Surrogate-model predictions

| crystal | case | theory | migration barrier [eV] |
|---|---|---|---|
| fcc gold | F diffusing interstitially | surrogate r²SCAN | 0.3 |
| tetragonal zirconia | migration of the Nb_{Zr}–V_{Zr} pair, q = -3 | ML-predicted r²SCAN | 3.25 |
| bixbyite scandium oxide | Br diffusing interstitially, q = -1 | surrogate r²SCAN | 1.65 |
| bulk 2H-molybdenum disulfide | F diffusing interstitially, q = +1 | ML-estimated r²SCAN | 1.27 |
| rutile tin dioxide | Pd diffusing interstitially, q = +3 | ML-estimated r²SCAN | 0.85 |
| zircon-type hafnium silicate | migration of the S_{O}–V_{O} pair, q = +1 | ML-r²SCAN | 3.41 |
| cuprite cuprous oxide | Al diffusing interstitially, q = +1 | surrogate HSE | 0.81 |
| zinc-blende aluminum arsenide | Te diffusing interstitially, q = +1 | ML-r²SCAN | 1.25 |
| orthorhombic yttrium fluoride | migration of the I_{F}–V_{F} pair, q = +3 | ML-predicted r²SCAN | 1.55 |
| α-quartz silica | Ag diffusing interstitially, q = +2 | ML-HSE | 0.2 |
| zinc-blende ZnTe | Bi diffusing interstitially, q = -1 | ML-estimated HSE | 1.03 |
| diamond-cubic carbon | migration of the Be_{C}–V_{C} pair, q = -1 | ML-predicted HSE | 4.93 |